Surrogate-model predictions

RuB2(100)/CuSbS2(001) by estimated r2SCAN+rVV10 (remark: this method failed a lab check: work of separation) → ideal work of separation 1.4 J/m^2
TiTc(100)/Sc2O2S(0001) by estimated r2SCAN+rVV10 (remark: this method failed a lab check: work of separation) → ideal work of separation 1.9 J/m^2
Ir(111) deposited on ZnWO4(010) (wolframite structure) by estimated r2SCAN+rVV10 (remark: this method failed a lab check: a work of adhesion's change between two substrates) → ideal work of separation 1 J/m^2
P63/mmc Lu(0001) on R32 Ni3S2(21-31) by estimated r2SCAN+rVV10 → ideal work of separation 3.4 J/m^2